# Output of a DFT surrogate (not simulated directly)

Compound & Theory & Valence offset (film less substrate) [eV] \\
\hline
Na2HgO2(001) deposited on Zn2V2O7(110) & ML-r2SCAN+rVV10 with HSE06 band edges & 2.18 \\
Ca4Bi2O(001) deposited on La2O2S(01-11) & ML-r2SCAN+rVV10 with HSE06 band edges & 3.04 \\
BiOI(001) deposited on TiPtGe(110), fit 2 & ML-r2SCAN+rVV10 with HSE06 band edges & -2.22 \\
CaBr2(100) deposited on ferroelectric orthorhombic ZrO2(110), fit 2 & ML-r2SCAN+rVV10 with HSE06 band edges & 0.66 \\